Compound  Symmetry  Theory  Remark  Result
Lu4Fe2Ni3O12  P2_1  ML-r²SCAN+U  without LO-TO splitting  top zone-centre optical mode 669 cm-1
Zr2PdZn2  P4/mbm  ML-r²SCAN  -  ΔE_f -0.46 eV atom⁻¹